Surrogate-model predictions

{"compound": "θ-Al2O3", "system": "single Fe interstitial paired with one P atom in place of a host Al atom at nearest-neighbour distance", "method": "estimated HSE06", "remark": "shallow levels aren't counted", "+1/0 charge-state transition energy above the VBM [eV]": 4.38}
{"compound": "wurtzite AlN", "system": "nearest-neighbour configuration of the As_N substitutional defect and a single Fe atom replacing Al", "method": "estimated HSE06", "remark": "shallow levels aren't counted", "position of the +3/+2 level above the VBM [eV]": 0.41}
{"compound": "HfO2", "space_group": "P21/c", "system": "Br hopping via vacancies, monoclinic, on O's site, paired with a vacancy of O, charge +1", "method": "ML-estimated r2SCAN", "migration barrier [eV]": 2.9}
{"compound": "β-Ga2O3", "system": "oxygen vacancy paired with interstitial nickel", "method": "ML-predicted HSE06", "remark": "shallow levels aren't counted", "E(+2/+1) − E_VBM [eV]": 2.63}
{"compound": "CdTe", "space_group": "F-43m", "system": "+1 state of the interstitial Zr atom, zinc-blende", "method": "estimated HSE06", "hopping barrier for long-range diffusion [eV]": 1.35}
{"compound": "wurtzite ZnO", "system": "interstitial Mn next to interstitial Na", "method": "surrogate HSE06", "remark": "shallow levels aren't counted", "transition level above valence band (+2/+1) [eV]": 1.67}
{"compound": "C", "space_group": "Fd-3m", "system": "Se_C–V_C pair, q = -2, diamond-cubic", "method": "ML-predicted r2SCAN", "migration barrier [eV]": 8.54}
{"compound": "4H-SiC", "system": "Nb on Si's site next to O on C's site", "method": "ML-predicted HSE06", "neutral-state association energy [eV]": 1.94}
{"compound": "hexagonal La2O3", "system": "P(i)(+1)", "method": "surrogate r2SCAN", "migration energy [eV]": 1.33}
{"compound": "quartz-type GeO2", "system": "Hf_Ge-Ti_Ge complex", "method": "estimated HSE06", "pair binding energy (Hf_Ge(0) + Ti_Ge(+1) → Hf_Ge–Ti_Ge(+1)) [eV]": 0.39}
{"compound": "sinoite (Si2N2O)", "system": "C_N-Fe_Si pair", "method": "ML-estimated HSE06", "remark": "shallow levels aren't counted", "thermodynamic 0/-1 level above the valence band [eV]": 1.5}
{"compound": "ZrO2", "space_group": "P42/nmc", "system": "Ga migration by the vacancy mechanism, tetragonal, on Zr's site, paired with a vacancy of Zr, charge -5", "method": "surrogate r2SCAN", "activation energy for migration [eV]": 2.61}
{"compound": "zinc-blende InP", "system": "Cu_i [+2]", "method": "estimated r2SCAN", "diffusion barrier [eV]": 0.71}
{"compound": "ceria (CeO2)", "space_group": "Fm-3m", "system": "Sn substituting for Ce adjacent to a single W atom replacing Ce", "method": "surrogate HSE06", "binding energy (positive if they attract) (between neutral defects) [eV]": 0.25}
{"compound": "low quartz (silica)", "system": "complex formed by a vanadium interstitial and fluorine substituting for oxygen", "method": "surrogate hybrid DFT (HSE06)", "binding energy (positive if they attract) (F_O(-1) + vanadium_i(+1) → F_O–vanadium_i(0)) [eV]": 2.37}
{"compound": "CaF2", "space_group": "Fm-3m", "system": "B_Ca-La_Ca complex", "method": "ML-HSE06", "energy released by the reaction B_Ca(+2) + La_Ca(+1) → B_Ca–La_Ca(+3) [eV]": -0.3}
{"compound": "zinc-blende GaAs", "system": "As interstitial adjacent to substitutional W on the Ga site", "method": "estimated HSE06", "energy lowering upon pairing, W_Ga(+1) + As_i(0) → W_Ga–As_i(+1) [eV]": 1.26}
{"compound": "TiO2", "space_group": "P42/mnm", "system": "-3 state of the Fe_Ti–V_Ti complex, rutile", "method": "ML-estimated HSE06", "diffusion barrier [eV]": 1.83}
{"compound": "Sc2O3", "space_group": "Ia-3", "system": "vacancy-mediated Te diffusion, bixbyite, on O's site, paired with a vacancy of O, charge 0", "method": "surrogate r2SCAN", "migration barrier [eV]": 3.26}
{"compound": "InGaAs2", "space_group": "P-4m2", "system": "Hf interstitial in the +2 charge state, ordered zinc-blende", "method": "ML-estimated HSE06", "migration barrier [eV]": 1.24}
{"compound": "zinc-blende SiGe", "space_group": "F-43m", "system": "single Se atom replacing Si immediately neighbouring one H atom in an interstitial position, an ordered alloy", "method": "estimated HSE06", "binding energy (positive if they attract) (Fermi level at mid-gap) [eV]": 1.06}
{"compound": "LaAlO3", "space_group": "R-3c", "system": "interstitial Cr in charge state +1, rhombohedral", "method": "ML-predicted r2SCAN", "rate-limiting migration barrier [eV]": 1.87}
{"compound": "GaSb-I", "system": "complex of a Li_Ga substitution and an extra, interstitial Ni atom", "method": "estimated HSE06", "binding energy (positive if they attract) (Li_Ga(-2) + Ni_i(0) + h⁺ → Li_Ga–Ni_i(-1)) [eV]": 0.48}
{"compound": "TiSi2", "space_group": "Fddd", "system": "B_Ti–V_Ti pair, C54", "method": "ML-r2SCAN", "kinetic barrier to long-range diffusion [eV]": 3.21}